Machine-learning estimates for materials that may not exist (not simulated directly)

formula  method  remark  formation energy [eV/atom]
a-Zr0.62Al0.21Y0.09Ba0.08OxNy (N/(N+O) = 0.47)  ML-r2SCAN+rVV10  a learned potential made the glass  -2.58
a-Bi0.54Ti0.38Sr0.08O1.65  ML-r2SCAN+rVV10  a learned potential made the glass  -2.31
amorphous La27Si7Sb6Se60  ML-r2SCAN+rVV10  a learned potential made the glass  -1.38
amorphous Ba36Zr33Hf31 oxynitride with 50% N  ML-r2SCAN+rVV10  a learned potential made the glass  -2.45